amorphous SiCaAlO$_{x}$ (Si:Ca:Al = 70:16:14) by ML-r2SCAN+rVV10 (remark: a learned potential made the glass) => Young's modulus 70 GPa
amorphous Hf–Ge–S (35 at.% Hf, 35 at.% Ge and 30 at.% S) by ML-r2SCAN+rVV10 (remark: a learned potential made the glass) => Young's modulus 87 GPa
amorphous Ge28Te23Se49 by ML-r2SCAN+rVV10 (remark: a learned potential made the glass) => Young's modulus 17 GPa
amorphous Ga–Te–S (33 at.% Ga, 34 at.% Te and 33 at.% S) by ML-r2SCAN+rVV10 (remark: a learned potential made the glass) => Young's modulus 31 GPa
amorphous Co–Al–B (75 at.% Co, 17 at.% Al and 8 at.% B) by ML-r2SCAN meta-GGA (remark: a learned potential made the glass; the modulus is about 15% above a fully relaxed glass's) => Young's modulus 155 GPa
amorphous Ta–Si–B (61 at.% Ta, 25 at.% Si and 14 at.% B) by ML-r2SCAN meta-GGA (remark: a learned potential made the glass; the modulus is about 15% above a fully relaxed glass's) => Young's modulus 216 GPa
amorphous Ta–Sb–Se (28 at.% Ta, 21 at.% Sb and 51 at.% Se) by ML-r2SCAN+rVV10 (remark: a learned potential made the glass) => Young's modulus 42 GPa
amorphous Si72Al24Ba4 oxynitride with 40% N by ML-r2SCAN+rVV10 (remark: a learned potential made the glass) => Young's modulus 140 GPa
amorphous Si66La34 oxynitride with 27% N by ML-r2SCAN+rVV10 (remark: a learned potential made the glass) => Young's modulus 95 GPa
amorphous BWO$_{x}$ (B:W = 65:35) by ML-r2SCAN+rVV10 (remark: a learned potential made the glass) => Young's modulus 34 GPa
amorphous Sc78La22 oxide by ML-r2SCAN+rVV10 (remark: a learned potential made the glass) => Young's modulus 120 GPa
amorphous Al14As8S44Se34 by ML-r2SCAN+rVV10 (remark: a learned potential made the glass) => Young's modulus 17 GPa
amorphous Ba59Si24Ir17 oxide by ML-r2SCAN+rVV10 (remark: a learned potential made the glass) => Young's modulus 48 GPa
amorphous SrTiZrWO$_{x}$ (Sr:Ti:Zr:W = 42:24:20:14) by ML-r2SCAN+rVV10 (remark: a learned potential made the glass) => Young's modulus 71 GPa
amorphous Fe–Hf–Si (84 at.% Fe, 6 at.% Hf and 10 at.% Si) by ML-r2SCAN meta-GGA (remark: a learned potential made the glass; the modulus is about 15% above a fully relaxed glass's) => Young's modulus 146 GPa
amorphous H59Si17Zr13N11 at 1.889 g/cm³ by ML-r2SCAN+rVV10 (remark: a learned potential made the glass) => Young's modulus 66 GPa
amorphous Ti–B–N (8 at.% Ti, 70 at.% B and 22 at.% N) by ML-r2SCAN meta-GGA (remark: a learned potential made the glass; the modulus is about 15% above a fully relaxed glass's) => Young's modulus 223 GPa
amorphous ZnSiInO$_{x}$ (Zn:Si:In = 44:34:22) by ML-r2SCAN+rVV10 (remark: a learned potential made the glass) => Young's modulus 86 GPa
amorphous SiHfZnO$_{x}$ (Si:Hf:Zn = 35:34:31) by ML-r2SCAN+rVV10 (remark: a learned potential made the glass) => Young's modulus 98 GPa
amorphous La62Sc38 oxide by ML-r2SCAN+rVV10 (remark: a learned potential made the glass) => Young's modulus 93 GPa
amorphous ZrBiNbO$_{x}$ (Zr:Bi:Nb = 56:32:12) by ML-r2SCAN+rVV10 (remark: a learned potential made the glass) => Young's modulus 93 GPa
amorphous Hf58Al25Si10Zr7 oxide by ML-r2SCAN+rVV10 (remark: a learned potential made the glass) => Young's modulus 142 GPa
amorphous Al–Bi–B (77 at.% Al, 4 at.% Bi and 19 at.% B) by ML-r2SCAN meta-GGA (remark: a learned potential made the glass; the modulus is about 15% above a fully relaxed glass's) => Young's modulus 92 GPa
amorphous Ti-Bi-Si-Zr-O-N (cation ratio Ti:Bi:Si:Zr = 68:24:5:3, N/(N+O) = 0.49) by ML-r2SCAN+rVV10 (remark: a learned potential made the glass) => Young's modulus 120 GPa